Surrogate-model predictions

* Pm-3m PrCd(110) on I-42d CuInS2(103): surrogate r2SCAN+rVV10 (remark: this method failed a lab check: work of separation) work of separation per unit area 2.15 J/m²
* orthorhombic PdSi(101)/cubic FeNi₃(111): surrogate r2SCAN+rVV10 work of separation per unit area 3.54 J/m²
* monoclinic ZrTe₃(001)/cubic ScSe(100): surrogate r2SCAN+rVV10 work of separation per unit area 1.04 J/m²
* cubic LaPb₃(111)/orthorhombic Sr₂PdO₃(001): surrogate r2SCAN+rVV10 (remark: this method failed a lab check: work of separation) work of separation per unit area 0.81 J/m²